| Compound | Symmetry | Functional | Energy at which direct absorption first reaches 1 per micrometre [eV] |
|---|---|---|---|
| NH4N2MoO2F5 | P21/m | ML-r2SCAN+rVV10 shifted to the HSE06 gap | 4.42 |
| Li5ErW4O16 | I41/a | ML-r2SCAN shifted to the HSE06 gap | 6.01 |
| Ag2PtO3 | Cm | ML-r2SCAN shifted to the HSE06 gap | 2.06 |
| AgBiS2Se6 | P21 | ML-r2SCAN+rVV10 shifted to the HSE06 gap | 1.59 |
| C9H6Br3N | P-1 | ML-r2SCAN+rVV10 shifted to the HSE06 gap | 4.01 |
| Y2HfO5 | Pnma | ML-r2SCAN shifted to the HSE06 gap | 5.81 |
| Ti3MnSbO10 | I4/m | ML-r2SCAN+U shifted to the HSE06 gap | 3.11 |
| RbVI3 | P63/mmc | ML-r2SCAN+U+rVV10 shifted to the HSE06 gap | 3.84 |
| C16H14At2Cu2N2O2 | P21/c | ML-r2SCAN+rVV10 shifted to the HSE06 gap | 2.40 |
| BaCeEuBr8 | P2/m | ML-r2SCAN shifted to the HSE06 gap + SOC | 2.85 |
| AcGaF6 | R-3m | ML-r2SCAN shifted to the HSE06 gap | 9.03 |
| Eu2I3Cl | P3m1 | ML-r2SCAN+rVV10 shifted to the HSE06 gap | 3.17 |
| C13H6F5Y | P-1 | ML-r2SCAN+rVV10 shifted to the HSE06 gap | 3.68 |
| SbClO2F6 | P2/c | ML-r2SCAN+rVV10 shifted to the HSE06 gap | 4.13 |
| Cs2BiLiCl6 | Fm-3m | ML-r2SCAN+rVV10 shifted to the HSE06 gap | 4.82 |
| RbSrP3O9 | P-6c2 | ML-r2SCAN shifted to the HSE06 gap | 8.13 |
| Li2SnGeS4 | Cm | ML-r2SCAN shifted to the HSE06 gap | 2.87 |
| Li4CoF7 | P-1 | ML-r2SCAN+U shifted to the HSE06 gap | 4.18 |
| Rb2CuNiF6 | Fm-3m | ML-r2SCAN shifted to the HSE06 gap | 4.03 |
| NaSe2F9 | P-1 | ML-r2SCAN shifted to the HSE06 gap | 6.48 |
| CuLa2GaSe4 | I-42m | ML-r2SCAN shifted to the HSE06 gap | 1.86 |
| C4H16In2N2S7Sb2 | C2/c | ML-r2SCAN+rVV10 shifted to the HSE06 gap | 3.79 |
| CsFe3SbBr12 | Pnma | ML-r2SCAN+U+rVV10 shifted to the HSE06 gap | 2.52 |
| Cs4MnSbCl12 | Cmmm | ML-r2SCAN+U+rVV10 shifted to the HSE06 gap | 1.84 |